Estimates, from a fitted model

For each compound: ML-estimated C44 [GPa]; ML-estimated atomic volume Ω [Å³ per atom]; ML-estimated bulk modulus B [GPa]; ML-estimated melting point T_m [K]; ML-estimated highest Raman-active frequency [cm⁻¹]
Cs3Ta2Pd4: 8.8 28 35.4 1081 242
Yb0.9Gd0.1NO4: 32.8 12.4 72 1103 1344
Cu₀.₂Na₀.₈I: 6.3 34 15.7 689 158
Ho₂Ti₂S₇: 40.2 19.9 83 1536 388
Al3Pt (Fm-3m): 59 15.5 143 1469 382
Sr(ClO₃)₂: 12.4 15.4 28.5 626 1035
EuTi₀.₉₂Nb₀.₀₈O₃: 105 12.1 182 2121 617
rhombohedral CsLaO₂ (R3̄m): 24.3 21 67 1913 407
F₂: 1.66 15.2 4.01 78.0 1108
SrSnF₆: 15.4 17.2 23.4 1144 622
Mn₀.₉₈Ni₀.₀₀₂₅Mg₀.₀₀₇₅Ca₀.₀₁CO₃: 43.6 10.3 112 1317 1440
Na₈Sb₆O₁₉: 42.4 12.7 80 1528 737
K₂SrSmF₇: 18.7 17.5 43.2 1288 455
La₆Ce: 16.5 37 25.2 1063 134
VCu₂: 69 12.4 147 1353 268
Zr₀.₀₁Hf₀.₉₉: 55 22 111 2441 117
cubic Cs₂LiBiCl₆ (Fm3̄m): 10.2 30 20.5 840 288
cubic Cd₂Si (Fm3̄m): 32.8 22 63 859 202
Mo3Sb3.71Te3.29: 66 23 93 1440 271
Sc₀.₆₂Al₀.₃₈N: 149 10.6 195 2336 734
F₆Ni₆Tb: 42.8 11.4 129 1346 467
Ga0.68Zr0.32F3.4: 39.7 12.5 59 979 686
LiBrO₃: 18.0 13.3 30.4 567 823
KSb₂Cl₁₁: 5.9 30 9.8 421 385
Ga1.97Al0.03O3: 60 10.4 186 1950 769
Li₀.₉₅Na₀.₀₅Br: 18.0 21 25.9 793 195
Al₄Mo₃C₆: 130 10.9 209 2135 817
CIr: 102 10.6 311 1905 750
Ag₂Tl₃: 9.7 24 45.8 579 114
Nb7Rh: 39.3 17.4 197 2054 259
ErCr₂S₂C: 57 14.8 116 1768 633
Ge0.99O0.01: 55 23 72 963 332